Estimates, from a fitted model

For each compound: ML-estimated energy gap [eV]; ML-estimated bulk modulus [GPa]; ML-estimated highest Raman-active frequency [cm⁻¹]
RbAl(GeS3)2 | 3.27 25.2 510
CaH4O9Se2 | 5.06 42.3 2100
Li2Ge2RuO7 | 2.26 85 890
Rb2.98Cs0.02BSb2 | 1.69 13.6 820
O12Sb4Si3 | 4.69 44.3 990
orthorhombic B14CrLi (Imma, No. 74) | 1.38 191 1100
YCu0.2Ag0.8Te2 | 1.13 43.9 180
Cs1.84K0.16NaScI6 (Fm-3m) | 2.97 13.2 210
Ag6HgSe4 | 0.57 54 210
Ca3O8Ta2 | 4.76 114 850
BeK4N2 | 1.58 29.8 990
CeSeO | 1.57 93 420
HgH10C4Se2 | 2.93 9.8 3100
Cu2GeSe2.28S0.72 | 1.12 69 350
C2Ce3Cl26Hg9Te6 | 2.97 18.8 660
Ba1.01Eu0.001ClI0.989 | 5.98 28.7 170
Bi2Nb2Se11Sr | 0.81 35.9 280
Ca4O13Tb6 | 5.17 121 630
Zn1.8Cd0.2GeTe4 | 0.94 34.5 240
PbBi0.5Sb1.5Te4 | 0.22 39.8 150
Ag2FeS4Si | 2.14 65 510
Te0.82Se0.18 | 0.53 19.8 170
K3Sm0.96B0.04As2S8 | 2.24 18.3 500
CdSe0.1S0.9 | 2.27 60 300
K2TeS4 | 2.19 16.8 400
BrHoO5PV | 2.18 75 1100
Ga1.59Sb0.41Te0.15 | 0.78 49.0 200
F10KSb3 | 5.15 20.9 570
Cs0.9K0.1Ta3Se2O12 | 3.93 66 990
Lu4Hf3O12 | 5.44 172 780
Ca2GaInO5 | 4.04 132 730
Ga0.64In0.36N0.76Sb0.24 | 0.85 120 630